ML estimates for possibly hypothetical materials (not calculations):

ML-r2SCAN+U+rVV10 predicts that trigonal Mg2TiCl6 [P-31m] has a hole eff. mass of 16.9 m0. ML-r²SCAN gives monoclinic barium superoxide (Ba(O2)2) [C2] a hole eff. mass of 5.3 m0. ML-r2SCAN+rVV10 predicts that tetragonal rubidium chloroplatinate (Rb2PtCl6) [P4/mnc] has a hole eff. mass of 2.89 m0. ML-r²SCAN gives trigonal SnSi23 [P3m1] a hole eff. mass of 0.39 m0. ML-r2SCAN+rVV10 predicts that monoclinic C3H11AlOSi [C2/c] has a hole eff. mass of 7.4 m0. ML-r2SCAN+rVV10 predicts that trigonal KYCdBr6 [P-31c] has a hole eff. mass of 6.5 m0. ML-r2SCAN+rVV10 gives monoclinic Si2H12FFeN6O8S2 [C2/c] a hole eff. mass of 8.9 m0. ML-r2SCAN+rVV10 gives triclinic Si15H11FO2S [P-1] a hole eff. mass of 2.03 m0. ML-r2SCAN+rVV10 predicts that triclinic C7H8CuIN2O [P-1] has a hole eff. mass of 7.4 m0. ML-r2SCAN+U+rVV10 predicts that monoclinic MoPt2O7 [P21/c] has a hole eff. mass of 2.51 m0. ML-r2SCAN+rVV10 gives tetragonal AsAl2Se4 [P4/nnc] a hole eff. mass of 1.40 m0. ML-r2SCAN+rVV10 predicts that triclinic ZrSi2SnSb2O11 [P1] has a hole eff. mass of 3.3 m0. ML-r²SCAN predicts that CaBiSbO6 [P-31c] has a hole eff. mass of 6.1 m0. ML-r²SCAN predicts that tetragonal CsAs4F13 [I-4] has a hole eff. mass of 10.0 m0. ML-r2SCAN+U gives monoclinic BaLaCoRuO6 [Pc] a hole eff. mass of 6.2 m0. ML-r2SCAN+rVV10, averaged at 300 K gives monoclinic RhAlCl8 [C2/m] an avg. mh* of 5.8 m0. ML-r²SCAN predicts that rhombohedral Ba5Ti4Ge(BO3)10 [R-3c] has a hole eff. mass of 4.6 m0. ML-r2SCAN+rVV10 gives Bi(NO3)3 [P3m1] a hole eff. mass of 7.4 m0. ML-r2SCAN+U gives hexagonal CsVF3 [P63mc] a hole eff. mass of 33 m0. ML-r2SCAN+U predicts that BaCo2GeO6 [P3m1] has a hole eff. mass of 6.5 m0. ML-r2SCAN+rVV10 gives monoclinic Ba3Sc6BiIrI13 [P21] a hole eff. mass of 4.6 m0. ML-r2SCAN+rVV10 predicts that monoclinic C6H16Br4As4Pt [P21/c] has a hole eff. mass of 4.5 m0. ML-r²SCAN predicts that monoclinic lutetium monosilicate (Lu2SiO5) [C2/c] has a hole eff. mass of 4.7 m0. ML-r²SCAN predicts that orthorhombic BiMgF5 [Immm] has a hole eff. mass of 1.65 m0. ML-r²SCAN predicts that rhombohedral Na3PdGa3O8 [R-3m] has a hole eff. mass of 2.75 m0. ML-r2SCAN+rVV10 predicts that orthorhombic CsThV3Sn3At6Pt [Cmcm] has a hole eff. mass of 2.80 m0. ML-r²SCAN predicts that tetragonal Zn2Be11S12 [I-4m2] has a hole eff. mass of 0.72 m0. ML-r2SCAN+rVV10 predicts that triclinic Si15H10ClFS [P-1] has a hole eff. mass of 1.73 m0. ML-r2SCAN+rVV10 gives monoclinic actinium sesquioxide (Ac2O3) [C2/m] a hole eff. mass of 2.72 m0. ML-r2SCAN+rVV10 gives triclinic C12H26Br2P2O2 [P1] a hole eff. mass of 10.1 m0. ML-r2SCAN+U+rVV10 predicts that rhombohedral MgZn4O8 [R-3m] has an avg. mh* of 2.25 m0. ML-r2SCAN+rVV10 predicts that hexagonal PtHf3S8 [P-62c] has a hole eff. mass of 1.13 m0.